Values estimated by a neural network for possibly hypothetical materials (not first-principles results):

When the trigonal Ti6O(10-10)/cubic SrTiO3(100) contact is calculated with ML-r2SCAN+rVV10 with HSE06 band edges (remark: this method failed a lab check), the φBn is 0.19 eV.
We ran ML-r²SCAN on Co3 Ga5 Ge6 Y3 (P1) and found that its resistivity ρ at 300 K is 60 micro-ohm cm.
We ran ML-r2SCAN+rVV10 on bilayer HfTe3 (remark: this method failed a lab check) and found that its work of separation is 0.381 J/m2.
We ran ML-HSE on Ca1 Cl2 I2 K2 (I4/mmm) and found that its predicted band gap is 5.24 eV.
We ran ML-r²SCAN on Al1 P1 Ta1 (Imma) and found that its ωp is 3.72 eV.
When In1 Rb3 Sb2 (C2/m) (temperature: 300) is calculated with ML-r²SCAN, the isotopically pure average lattice thermal conductivity at 300 K (r2SCAN, BTE) is 0.34 W/mK.
We ran ML-HSE06 + SOC on CdS0.25Se0.75/In0.625Al0.375As0.5Sb0.5 grown on InP(001) (remark: this method failed a lab check) and found that its conduction band discontinuity ΔEc (positive if higher in In0.625Al0.375As0.5Sb0.5) is 0.70 eV.
When YMn5As2 (Immm) is calculated with ML-r²SCAN, the ωp is 2.00 eV.